YScGaAl (F4̄3m) by ML-PBEsol with spin–orbit coupling -> electron-phonon resistivity at 300 K 26.8 micro-ohm cm
Co₂NiAl (Fm3̄m) by ML-GGA-PBEsol -> electron-phonon resistivity at 300 K 5.1 micro-ohm cm
Tb₂PNi₆Al₇Si₂ (Cmmm) by ML-r²SCAN -> electron-phonon resistivity at 300 K 13.6 micro-ohm cm
Ir₃Pt₉C₄ (Pm) by ML-r²SCAN -> electron-phonon resistivity at 300 K 33.4 micro-ohm cm
SnTe₂ (Pa3̄) by ML-r²SCAN -> electron-phonon resistivity at 300 K 107 micro-ohm cm
CaAl₂ (Fd3̄m) by ML-r²SCAN -> electron-phonon resistivity at 300 K 10.9 micro-ohm cm
ZrNi₃B₂ (P6₂22) by ML-r²SCAN -> electron-phonon resistivity at 300 K 50 micro-ohm cm
CaNi (P6₃/mmc) by ML-r²SCAN -> electron-phonon resistivity at 300 K 11.9 micro-ohm cm
Sr2SnC3 (P3m1) by ML-r²SCAN -> electron-phonon resistivity at 300 K 32.0 micro-ohm cm
TiPtAu₃ (Pmma) by ML-r²SCAN -> electron-phonon resistivity at 300 K 28.8 micro-ohm cm
Pt₂Al₃ (P3̄m1) by ML-r²SCAN -> electron-phonon resistivity at 300 K 6.5 micro-ohm cm
CaRh₂Sb₂ (I4/mmm) by ML-r²SCAN -> electron-phonon resistivity at 300 K 40.3 micro-ohm cm